# Estimates from a network trained on simulations for real and hypothetical materials (not first-principles results)

At the ML-r2SCAN meta-GGA level, SrMn2PN (space group Cmcm) shows an effective hole mass of 1.06 m₀. At the ML-r2SCAN meta-GGA level, tetragonal SnPt6Sb (space group #123) shows a compression modulus of 209 GPa. According to ML-r2SCAN meta-GGA, amorphous In42Ge40W18 oxide (remark: a learned potential made the glass) has an ε(0) of 11.5. According to ML-r²SCAN with HSE06 band edges, a cerium antisite on the magnesium site in triclinic Re2Mg11Ce3Sr3N18 (space group #2) (optimal growth conditions for forming the defect) (remark: further charges may be stable) has a defect formation energy with EF halfway between the VBM and CBM of 0.25 eV. According to ML-DFT (PBEsol), Pr3SnC (space group Pm-3m) has a bulk resistivity at room temperature of 51 μΩ-cm. According to ML-HSE06 + spin-orbit coupling, the interface of GaAs0.9375P0.0625 with In0.1875Ga0.8125As0.0625P0.9375 (substrate: Ge(001)) (remark: this method failed a lab check) has a conduction band offset (In0.1875Ga0.8125As0.0625P0.9375 relative to GaAs0.9375P0.0625) of 0.16 eV. According to ML-r2SCAN meta-GGA, a Cr3Hf/a-ZrO2 gate stack (remark: a learned potential made the glass) has an ideal work of separation with unrelaxed surfaces of 3.72 J/m². At the ML-r²SCANh level, Ba2HgO2Cl2 (space group C2/m) (remark: without LO-TO splitting) shows a highest Γ-point phonon frequency of 625 cm^-1. At the ML-r²SCAN with HSE06 band edges level, OsO2 on GaP(110) (remark: this method failed a lab check) shows an n-type Schottky barrier height of 1.11 eV. According to ML-r²SCAN+rVV10, Nd(0001) (P63/mmc) on top of TiGe2(010) (Fddd) (remark: this method failed a lab check) has a work of separation of 2.68 J/m². According to ML-r2SCAN meta-GGA, tetragonal Mn2Al2CrGeRu (space group #115) has a compression modulus of 123 GPa. At the ML-r2SCAN meta-GGA level, a Pt3Sr/a-Al2O3 gate stack (remark: a learned potential made the glass; this method failed a lab check) shows a Φm,eff of 3.78 eV. According to ML-r2SCAN meta-GGA, hexagonal SnNi2Tm (space group #194) has a free-carrier plasma frequency of 4.69 eV. At the ML-HSE06 hybrid DFT level, a selenium antisite on the tungsten site in hexagonal tungsten sulfide selenide (space group #187) (remark: further charges may be stable) shows a (0/-) defect level above the top of the valence band of 1.01 eV. At the ML-r²SCAN+rVV10 with HSE06 band edges level, Ir(001) on SiC(11−20) (4H structure) shows an n-type Schottky barrier height of 1.78 eV. At the ML-r²SCAN+rVV10 level, amorphous In73Si24Zr3 oxide (remark: a learned potential made the glass) shows a mass density (ρ) of 5.79 g/cm^3. According to ML-r²SCAN+rVV10, bilayer Na2Sn(OH)6 (remark: this method failed a lab check) has a work of separation of 0.434 J/m². According to ML-r2SCAN meta-GGA, orthorhombic Os2GdCP (space group #42) has a modulus of elasticity in shear of 91 GPa. According to an ML model of the study of adsorption in HSE06+D4 (starting from r²SCAN's structures), the (210) surface of orthorhombic Ag4Ge3Te5 (space group #29) has an O adsorption energy (HSE06+D4) of 1.22 eV. According to ML-r²SCAN+rVV10 with HSE06 band edges, ScPd3(110) (Pm-3m)/HfO2(100) (P42/nmc) (remark: this method failed a lab check) has an n-type Schottky barrier height of 2.19 eV. At the ML-r2SCAN meta-GGA level, the (010) surface of orthorhombic Ta2AuRh (space group #67) shows a work function of 4.62 eV. At the ML-r2SCAN meta-GGA level, rhombohedral AlTh5As4 (space group #166) shows a ΔHf of -1.30 eV per atom. According to ML-r2SCAN meta-GGA, a dilute Ge impurity in face-centered cubic aluminium has a solution enthalpy referenced to the pure solute element of 0.68 eV. At the ML-r²SCAN+rVV10 level, the (20-1) surface of monoclinic AlGa2InO6 (space group #12) shows a specific surface energy of 1.09 J/m².